Estimates for ideal, clean interfaces

## Ti (0001) deposited on V₃Sb (111)
surrogate r²SCAN+rVV10 results
work of separation: 4.3 J/m²

## NdAlO₃ (0001) deposited on InSe (0001) (P6₃/mmc)
surrogate r²SCAN+rVV10 results
work of separation: 0.4 J/m²

## YbIn (111) deposited on TaSi₂ (10-11)
surrogate r²SCAN+rVV10 results
work of separation: 2.4 J/m²

## P42/mnm TiO2(100) on Fm-3m CdF2(110)
surrogate r²SCAN+rVV10 results
work of separation: 1 J/m²

## Pbam Ru5Si3(010) on P-4m2 Si3Ge(112) [diamond structure (110)]
surrogate r²SCAN+rVV10 results
remark: this method failed a lab check: work of separation
work of separation: 4.4 J/m²

## HoMg (110) deposited on OsAl₂ (101)
surrogate r²SCAN+rVV10 results
remark: this method failed a lab check: work of separation
work of separation: 3 J/m²

## Co₂MnGa (100) deposited on HfIr₃ (111)
surrogate r²SCAN+rVV10 results
work of separation: 5.4 J/m²

## Nb₃B₂ (100) deposited on CoGe₂ (110)
surrogate r²SCAN+rVV10 results
work of separation: 4.4 J/m²

## Pd (110) deposited on Ba₂ZrO₄ (001)
surrogate r²SCAN+rVV10 results
remark: this method failed a lab check: work of separation
work of separation: 1.2 J/m²

## Ru (10-11) deposited on In (001)
surrogate r²SCAN+rVV10 results
work of separation: 2.9 J/m²

## LiPd (10-11) deposited on KBr (100)
surrogate r²SCAN+rVV10 results
remark: this method failed a lab check: work of separation
work of separation: 0.6 J/m²

## PrCuS₂ (001) deposited on CuSbS₂ (001)
surrogate r²SCAN+rVV10 results
work of separation: 0.5 J/m²